Neural-network predictions for real and hypothetical materials.

With ML-r2SCAN with HSE06 band edges, we obtain for EuSi₂/AlN(0001̄) (remark: this method failed a lab check) an electron Schottky barrier of 2.76 eV.
With ML-r2SCAN with HSE06 band edges, we obtain for TiCu/GaP(110) (remark: this method failed a lab check) an electron Schottky barrier of 1.11 eV.
Calculations on ZrPd₃/β-Ga₂O₃(2̄01) with ML-r2SCAN with HSE06 band edges (remark: this method failed a lab check) yield an electron Schottky barrier of 0.10 eV.
Calculations on WSi₂/N-terminated diamond(100) with ML-r2SCAN with HSE06 band edges (remark: this method failed a lab check) yield an electron Schottky barrier of 3.20 eV.